Rough figures, taken from calculations and perturbed at random

monoclinic HfO2, Ca_Hf-F_O pair by approximate HSE06 (remark: the host may rearrange around Ca_Hf(0)) → binding energy with pair and constituents neutral 4.99 eV
crystalline InGaZnO4, with Ga and Zn ordered in rows, Sn substituting for Ga next to a missing Ga atom by approximate HSE06 (remark: the host may rearrange around v_Ga(0); v_Ga can rearrange into a lower defect) → neutral complex dissociation energy 1.13 eV
α-quartz SiO2, nearest-neighbour configuration of a vacant Si site and one C atom in place of a host Si atom by approximate HSE06 (remark: the host may rearrange around C_Si–v_Si(-1); C_Si–v_Si(-2) has rearranged away from the named sites; the host may rearrange around C_Si–v_Si(-2); C_Si–v_Si(-2) may not be converged; C_Si–v_Si can rearrange into a lower defect) → -1/-2 ionization level above the VBM 3.82 eV
hexagonal La2O3 in P-3m1, nearest-neighbour configuration of Si on the La sublattice and interstitial O by approximate HSE06 (remark: the host may rearrange around O_i(+2)) → pair binding energy (Si_La(+1) + O_i(+2) → Si_La–O_i(+3)) -0.51 eV
zinc-blende AlAs, carbon substituting for arsenic paired with a V_As vacancy by approximate HSE06 → binding energy (positive if they attract) (Fermi level at the valence band's top) 1.09 eV
germanium, Pd_i carrying total charge 0 by approximate HSE06 → energy barrier for diffusion (excluding formation) (in all three dimensions) 0.41 eV
wurtzite ZnO, Mg on Zn's site next to Na on Zn's site by approximate HSE06 (remark: a level of Na_Zn may be missing) → defect-pair binding energy for Mg_Zn(0) + Na_Zn(-1) → Mg_Zn–Na_Zn(-1) -0.17 eV
4H-SiC, single B atom replacing C and Ga occupying one Si site side by side by approximate HSE06 → binding energy (Fermi level at mid-gap) -0.56 eV
silicon, complex of Ga substituting for Si and a Co_i interstitial by approximate HSE06 → binding energy of the pair in charge state 0 0.61 eV
alpha-Al2O3, N on O's site next to interstitial Cu by approximate HSE06 → stabilization energy of the pair in N_O(-1) + Cu_i(+1) → N_O–Cu_i(0) 0.78 eV
Y2O3 in Ia-3, C migration by the vacancy mechanism, bixbyite, on O's site, paired with a vacancy of O, charge 0 by approximate r2SCAN → diffusion barrier (in all three dimensions) 2.25 eV
YOF in R-3m, interstitially diffusing W with charge +2, rhombohedral by approximate HSE06 (remark: In r2SCAN the search met a form with two or more host atoms on other elements' sites, 3.1 eV under the path's top) → long-range migration barrier (within the (0 0 1) plane) 4.48 eV